All results below come from a machine-learned surrogate that estimates what the named method would give; none is a calculation or measurement. Some random noise has been added.

ML-estimated HSE06 Eb for neutral pair from neutral constituents (positive if bound) for platinum on a lattice site paired with yttrium on a lattice site (PtSi–YSi) in diamond cubic silicon: 1.80 eV.
The ML-estimated HSE06 result for the total association energy (energy released when the vacancy and all dopants come together, all species neutral) of a single Se2MgV defect in diamond cubic Si (Fd-3m) is 7.2 eV.
The short answer is that the ML-estimated HSE06 association energy (neutral pair from neutral constituents, energy cost of separating the pair) for Ni on Si's site next to interstitial Sc in zinc-blende SiGe (F-43m, an ordered alloy) is 2.37 eV.
The ML-estimated HSE06 data give the binding energy (energy released on pairing) for neutral pair from neutral constituents for a La–Ca defect pair (La_Ge–Ca_Ge) in α-germanium as 1.9 eV.
With ML-estimated HSE06, the full dissociation energy (cost of separating the cluster into a vacancy and individual dopants, all neutral) for a cluster of two Al and one Se substituted next to a vacancy in diamond cubic Si (Fd-3m) is 5.17 eV.
Property: interstitial-to-cluster binding energy; system: diamond-cubic Ge (Fd-3m) containing an interstitial Ta atom attached to a complex of one vacancy and two Si on adjoining lattice sites (remark: all defects neutral); ML-estimated HSE06 value: 3.8 eV.
We consider a substitutional Se dopant next to a substitutional Ni dopant in diamond cubic elemental silicon, for which the ML-estimated HSE06 association energy for neutral defects (positive = bound) is about 2.1 eV.
